Surrogate-model predictions for known or invented materials:

[ML-r²SCAN+rVV10] 2L-As2TeO6 (remark: this method failed a lab check): interfacial work of separation = 0.422 J/m2
[ML-r²SCAN+rVV10] 2L-VF4 (remark: this method failed a lab check): interfacial work of separation = 0.268 J/m2
[ML-r²SCAN+rVV10] 2L-AuSe (remark: this method failed a lab check): interfacial work of separation = 0.400 J/m2
[ML-r²SCAN+rVV10] 2L-TiTe5 (remark: this method failed a lab check): interfacial work of separation = 0.291 J/m2
[ML-r²SCAN+rVV10] 2L-TaIr2Cl2 (remark: this method failed a lab check): interfacial work of separation = 0.304 J/m2
[ML-r²SCAN+rVV10] 2L-PdS2 (remark: this method failed a lab check): interfacial work of separation = 0.400 J/m2
[ML-r²SCAN+rVV10] 2L-Cr3Te4 (remark: this method failed a lab check): interfacial work of separation = 0.390 J/m2
[ML-r²SCAN+rVV10] 2L-ScSe3 (remark: this method failed a lab check): interfacial work of separation = 0.380 J/m2
[ML-r²SCAN+rVV10] 2L-TaRuTe4 (remark: this method failed a lab check): interfacial work of separation = 0.365 J/m2
[ML-r²SCAN+rVV10] 2L-IrS2 (remark: this method failed a lab check): interfacial work of separation = 0.558 J/m2
[ML-r²SCAN+rVV10] bilayer TaNiTe3 (remark: this method failed a lab check): interfacial work of separation = 0.351 J/m2
[ML-r²SCAN+rVV10] 2L-MnCoTe4 (remark: this method failed a lab check): interfacial work of separation = 0.512 J/m2
[ML-r²SCAN+rVV10] bilayer BaAl2Se4 (remark: this method failed a lab check): interfacial work of separation = 0.260 J/m2
[ML-r²SCAN+rVV10] 2L-CrI2 (remark: this method failed a lab check): interfacial work of separation = 0.208 J/m2
[ML-r²SCAN+rVV10] 2L-NbZnTe2 (remark: this method failed a lab check): interfacial work of separation = 0.359 J/m2
[ML-r²SCAN+rVV10] 2L-Nb2O5 (remark: this method failed a lab check): interfacial work of separation = 0.435 J/m2